ML-r2SCAN gives Sn and Sc on each other's sites in ScSn3 in Pm-3m (charge: 0) a total energy change on exchanging the positions of two nearby atoms of 1.21 eV.
ML-r2SCAN+U gives Ti9Si2GeO24 in P1 a bulk modulus of 184 GPa.
ML-r2SCAN, quasi-harmonic to first order predicts that TlSrO3 in Imma has an average linear CTE at 300 K (r2SCAN) of 13.7 ppm/°C.
ML-r2SCAN predicts that Ti4SN3 in Pm-3m has an average linear thermal expansivity at T = 300 K of 9.2 ppm/°C.
ML-r2SCAN with HSE06 band edges gives a WB contact on 4H-SiC(000-1) (remark: this method failed a lab check) a Schottky barrier to the conduction band of 1.16 eV.
ML-r2SCAN gives SrLaNiSn in Pnma a formation energy per atom of -0.50 eV/atom.
ML-r2SCAN on a learned potential's paths gives migration of the La vacancy in LaRhSn in C2/m (path: the easiest) an E_mig of 1.50 eV.
ML-r2SCAN predicts that ZrSb on top of Al2O3 (remark: a learned potential made the glass) has an unrelaxed work of separation of 0.90 J/m^2.
ML-r2SCAN+rVV10 predicts that magnesium chloride in P-3m1 has an effective mass of electrons of 0.43 mₑ.
ML-r2SCAN gives the TbInFe10Ag6Mo2(101) surface in Immm a specific surface energy of 1.50 J/m^2.
ML-r2SCAN+rVV10 with HSE06 band edges predicts that Ir(001) deposited on SiC(110) (zinc blende type) has a Schottky barrier to the conduction band of 0.91 eV.
ML-r2SCAN gives glassy Mg0.66Al0.26Ti0.05Si0.03Ox (remark: a learned potential made the glass) an estimated bandgap with tail states of 3.49 eV.